Estimated by a model fitted to DFT

Compound & Space group & System & Method & Result \\
\hline
4H-SiC & - & $\mathrm{F_{C}}$-$\mathrm{Te_{C}}$ pair & ML-HSE06 & pair binding energy for Fermi level in the middle of the gap (positive if bound) 0.58 eV \\
α-quartz SiO$_{2}$ & - & $\mathrm{Ag_{Si}}$-$\mathrm{C_{Si}}$ pair & ML-estimated HSE06 & pair binding energy for ($\mathrm{Ag_{Si}}$–$\mathrm{C_{Si}}$)$^{3-}$ formed from $\mathrm{Ag_{Si}}^{3-}$ + $\mathrm{C_{Si}}^{0}$ (positive if bound) 0.98 eV \\
monoclinic ordered Hf$_{0.5}$Zr$_{0.5}$O$_{2}$ & Pc, no. 7 & $\mathrm{Na_{Hf}}$-$\mathrm{Ta_{Hf}}$ pair, ordered alloy & estimated HSE06 & pair binding energy for neutral pair from neutral constituents (positive if bound) 3.99 eV \\
tetragonal HfSiO$_{4}$ & I4$_{1}$/amd, no. 141 & $\mathrm{In_{Hf}}$-$\mathrm{Sr_{Hf}}$ pair & ML-HSE06 & pair binding energy for ($\mathrm{In_{Hf}}$–$\mathrm{Sr_{Hf}}$)$^{-}$ formed from $\mathrm{In_{Hf}}^{-}$ + $\mathrm{Sr_{Hf}}^{0}$ (positive if bound) 0.28 eV \\
monoclinic ZrO2 & P21/c & N on O's site next to interstitial K & ML-HSE06 & pair binding energy for ($\mathrm{N_{O}}$–$\mathrm{K_{i}}$)$^{6+}$ formed from $\mathrm{N_{O}}^{5+}$ + $\mathrm{K_{i}}^{+}$ (positive if bound) -0.34 eV \\
monoclinic HfO$_{2}$ & - & $\mathrm{W_{Hf}}$-$\mathrm{Cu_{i}}$ pair & ML-predicted HSE06 & pair binding energy for ($\mathrm{W_{Hf}}$–$\mathrm{Cu_{i}}$)$^{3+}$ formed from $\mathrm{W_{Hf}}^{2+}$ + $\mathrm{Cu_{i}}^{+}$ (positive if bound) -0.03 eV \\
zinc-blende GaAs & F-43m & C on As's site next to interstitial vanadium (V, which isn't a vacancy) & ML-HSE06 & pair binding energy for ($\mathrm{C_{As}}$–$\mathrm{vanadium_{i}}$)$^{+}$ formed from $\mathrm{C_{As}}^{-}$ + $\mathrm{vanadium_{i}}^{2+}$ (positive if bound) 0.86 eV \\
w-AlN & - & $\mathrm{Ta_{Al}}$-$\mathrm{Ni_{i}}$ pair & ML-estimated HSE06 & pair binding energy for ($\mathrm{Ta_{Al}}$–$\mathrm{Ni_{i}}$)$^{4+}$ formed from $\mathrm{Ta_{Al}}^{2+}$ + $\mathrm{Ni_{i}}^{2+}$ (positive if bound) -2.03 eV \\
bixbyite In2O3 & Ia-3 & interstitial Cr next to interstitial O & ML-HSE06 & pair binding energy for ($\mathrm{Cr_{i}}$–$\mathrm{O_{i}}$)$^{0}$ formed from $\mathrm{Cr_{i}}^{0}$ + $\mathrm{O_{i}}^{0}$ (positive if bound) 2.01 eV \\
wurtzite GaN & P63mc & Ta on Ga's site next to interstitial Cl & surrogate HSE06 & pair binding energy for neutral pair from neutral constituents (positive if bound) 1.66 eV \\
monoclinic ZnGaInO$_{4}$ & P2/m, no. 10 & $\mathrm{Ge_{Ga}}$-$\mathrm{Zr_{Zn}}$ pair, ordered alloy & ML-predicted HSE06 & pair binding energy for Fermi level at the conduction band minimum (positive if bound) -0.54 eV \\
beta-Ga$_{2}$O$_{3}$ & - & $\mathrm{Li_{Ga}}$-$\mathrm{Cu_{i}}$ pair & estimated HSE06 & pair binding energy for ($\mathrm{Li_{Ga}}$–$\mathrm{Cu_{i}}$)$^{-}$ formed from $\mathrm{Li_{Ga}}^{2-}$ + $\mathrm{Cu_{i}}^{+}$ (positive if bound) 1.75 eV \\
sapphire (Al$_{2}$O$_{3}$) & - & Al-site Be complexed with the vanadium interstitial & ML-HSE06 & pair binding energy for ($\mathrm{Be_{Al}}$–$\mathrm{vanadium_{i}}$)$^{-}$ formed from $\mathrm{Be_{Al}}^{-}$ + $\mathrm{vanadium_{i}}^{0}$ (positive if bound) 0.6 eV \\
diamond cubic Si & Fd$\bar{3}$m, no. 227 & As at a substitutional site complexed with the vanadium interstitial & ML-HSE06 & pair binding energy for ($\mathrm{As_{Si}}$–$\mathrm{vanadium_{i}}$)$^{+}$ formed from $\mathrm{As_{Si}}^{+}$ + $\mathrm{vanadium_{i}}^{0}$ (positive if bound) 0.16 eV \\